Estimates, from a fitted model

Columns: ML-estimated thermal conductivity [W/(m K)]; ML-estimated Debye temperature Θ_D [kelvins]; ML-estimated shear modulus [GPa]
In4ZnS7 = 2.40 258 24
Mg2.97Cu0.03Al2Ge3O12 = 4.36 669 80
Cd2Si = 7.4 273 33
PbZnO3 (R3c, No. 161) = 4.56 348 54
Zn3Mg2SrSb4 = 1.52 230 20
Li2CsCl3 = 0.89 235 11
Ni4Sc2O7 = 8.1 573 77
Mn0.71Ba0.29O = 2.61 388 48
ScHSe2 = 3.34 231 18
indium trichloride = 1.69 166 7.8
MgAsS3 (C2/m, No. 12) = 2.23 276 20
Sr3SbLaO3 (P6_3/mmc, No. 194) = 1.91 295 36
Mg2Ge0.9Si0.1O2S2 = 2.86 458 40
Zn0.16Cd0.84S = 5.5 229 19
B5PbO7I3 (Cmc2_1, No. 36) = 1.97 210 13
CrRhP = 5.4 395 90